Surrogate-model predictions

zinc-blende Si₀.₅Ge₀.₅ [F4̄3m], (Fᵢ–Ag_{Ge}) defect complex, an ordered alloy
functional: estimated HSE06 hybrid DFT
binding energy Eb (Ag_{Ge}⁻¹ + Fᵢ⁻¹ ⇌ (Ag_{Ge}-Fᵢ)⁻², > 0 is attractive): 0.34 eV

ordered Hf₀.₅Zr₀.₅O₂ [Pc], (In_{Zr}–C_{Zr}) defect complex, an ordered alloy
functional: surrogate HSE06 hybrid DFT
remark: shallow levels aren't counted
trap level Et − Ev (−1/0): 1.16 eV

cubic scandium sesquioxide, (Ba_{Sc}–Ba_{Sc}) defect complex
functional: surrogate HSE06 hybrid DFT
binding energy Eb (Ba_{Sc}⁰ + Ba_{Sc}⁰ ⇌ (Ba_{Sc}-Ba_{Sc})⁰, > 0 is attractive): 0.6 eV

monoclinic zirconium(IV) oxide [P2₁/c], (In_{Zr}–Ge_{Zr}) defect complex
functional: ML-estimated HSE06 hybrid DFT
binding energy Eb (EF = Ev + Eg/2, > 0 is attractive): 0.2 eV

magnesium monoxide [Fm3̄m], (S_{O}–F_{O}) defect complex
functional: ML-estimated HSE06 hybrid DFT
binding energy Eb (F_{O}⁺¹ + S_{O}⁰ ⇌ (F_{O}-S_{O})⁺¹, > 0 is attractive): 0.15 eV

C [Fd-3m], As on C's site next to interstitial Cr
functional: ML-predicted HSE06 hybrid DFT
binding energy Eb (As_{C}⁺¹ + Crᵢ⁰ ⇌ (As_{C}-Crᵢ)⁺¹, > 0 is attractive): 1.26 eV

BN [F-43m], Lu on B's site next to Mg on B's site
functional: ML-HSE06 hybrid DFT
remark: shallow levels aren't counted
trap level Et − Ev (0/+1): 0.73 eV

β-trisilicon tetranitride [P6₃/m], (Ge_{Si}–Cd_{Si}) defect complex
functional: ML-HSE06 hybrid DFT
binding energy Eb (neutral defects, > 0 is attractive): 0.07 eV

rutile germanium(IV) oxide [P4₂/mnm], (W_{Ge}–As_{O}) defect complex
functional: ML-estimated HSE06 hybrid DFT
binding energy Eb (p-type limit, EF = Ev, > 0 is attractive): -2.5 eV

zinc-blende gallium monoarsenide [F4̄3m], (Te_{As}–Cl_{As}) defect complex
functional: ML-estimated HSE06 hybrid DFT
remark: shallow levels aren't counted
trap level Et − Ev (+1/+3): 0.62 eV

monoclinic gallium sesquioxide, (Clᵢ–La_{Ga}) defect complex
functional: surrogate HSE06 hybrid DFT
binding energy Eb (La_{Ga}⁰ + Clᵢ⁺¹ ⇌ (La_{Ga}-Clᵢ)⁺¹, > 0 is attractive): 0.38 eV

m-hafnium(IV) oxide, (Si_{Hf}–O_{Hf}) defect complex
functional: ML-HSE06 hybrid DFT
remark: shallow levels aren't counted
trap level Et − Ev (−4/−3): 4.44 eV

strontium titanium trioxide [I4/mcm], aluminum interstitial migration, tetragonal, triply positive
functional: ML-predicted r2SCAN meta-GGA
migration barrier: 0.95 eV

theta-aluminum(III) oxide, (Cᵢ–V_{Al}) defect complex
functional: ML-HSE06 hybrid DFT
remark: shallow levels aren't counted
trap level Et − Ev (+1/+2): 0.71 eV

anatase TiO2 [I41/amd], Cl on O's site next to interstitial Cl
functional: ML-estimated HSE06 hybrid DFT
binding energy Eb (neutral defects, > 0 is attractive): 0.69 eV

cobalt disilicide [Fm3̄m], vacancy-assisted diffusion of substitutional zinc on silicon sites, fluorite-type
functional: estimated r2SCAN meta-GGA
migration barrier: 1.9 eV

alpha-quartz silicon(IV) oxide [P3₂21], (Siᵢ–Feᵢ) defect complex
functional: ML-HSE06 hybrid DFT
binding energy Eb (Feᵢ⁰ + Siᵢ⁰ ⇌ (Feᵢ-Siᵢ)⁰, > 0 is attractive): 1.42 eV

zircon-type hafnium(IV) silicate, (Si_{Hf}–Ag_{Hf}) defect complex
functional: ML-predicted HSE06 hybrid DFT
binding energy Eb (Ag_{Hf}⁻³ + Si_{Hf}⁻¹ ⇌ (Ag_{Hf}-Si_{Hf})⁻⁴, > 0 is attractive): -0.39 eV

wurtzite GaN [P63mc], La on Ga's site next to a vacancy of N
functional: estimated HSE06 hybrid DFT
binding energy Eb (EF = Ev + Eg/2, > 0 is attractive): 0.99 eV

diamond-cubic Ge [Fd-3m], Te on Ge's site next to interstitial H
functional: ML-predicted HSE06 hybrid DFT
binding energy Eb (EF = Ev + Eg/2, > 0 is attractive): 1.16 eV

diamond cubic elemental silicon [Fd3̄m], (Niᵢ–Mnᵢ) defect complex
functional: ML-estimated HSE06 hybrid DFT
remark: shallow levels aren't counted
trap level Et − Ev (0/+1): 0.94 eV

4H-carborundum, (Pt_{Si}–Ga_{C}) defect complex
functional: estimated HSE06 hybrid DFT
binding energy Eb (EF = Ev + Eg/2, > 0 is attractive): 1.05 eV

zincite (zinc monoxide), (Liᵢ–Coᵢ) defect complex
functional: surrogate HSE06 hybrid DFT
binding energy Eb (Coᵢ⁺² + Liᵢ⁺¹ ⇌ (Coᵢ-Liᵢ)⁺³, > 0 is attractive): -0.86 eV

ZrSiO4 [I41/amd], Ga on O's site next to Mn on Si's site
functional: estimated HSE06 hybrid DFT
remark: shallow levels aren't counted
trap depth Ec − Et (−2/−1): 1.91 eV

2H-aluminium nitride, (Sn_{Al}–O_{N}) defect complex
functional: estimated HSE06 hybrid DFT
binding energy Eb (p-type limit, EF = Ev, > 0 is attractive): -0.88 eV

indium gallium zinc oxide [P2/m], (Hᵢ–Be_{Ga}) defect complex, an ordered alloy
functional: ML-predicted HSE06 hybrid DFT
remark: shallow levels aren't counted
trap level Et − Ev (0/+1): 0.22 eV

yttrium sesquioxide [Ia3̄], phosphorus interstitial migration, bixbyite, triply positive
functional: surrogate r2SCAN meta-GGA
migration barrier: 1.93 eV

yttrium(III) fluoride [Pnma], vacancy-assisted diffusion of substitutional tellurium on fluorine sites, orthorhombic, net charge 0
functional: ML-r2SCAN meta-GGA
migration barrier: 1.6 eV

disilicon dinitride oxide [Cmc2₁], vacancy-assisted diffusion of substitutional carbon on nitrogen sites, orthorhombic, net charge 0
functional: estimated r2SCAN meta-GGA
migration barrier: 4.51 eV

c-diindium trioxide, (Si_{O}–Ge_{In}) defect complex
functional: surrogate HSE06 hybrid DFT
binding energy Eb (Ge_{In}⁺¹ + Si_{O}⁰ ⇌ (Ge_{In}-Si_{O})⁺¹, > 0 is attractive): 1.25 eV

zinc-blende ZnS [F4̄3m], (Si_{Zn}–Si_{Zn}) defect complex
functional: ML-HSE06 hybrid DFT
remark: shallow levels aren't counted
trap level Et − Ev (+2/+4): 1.33 eV

zinc monoselenide [F4̄3m], iodine interstitial migration, zinc-blende, singly positive
functional: ML-predicted r2SCAN meta-GGA
migration barrier: 0.7 eV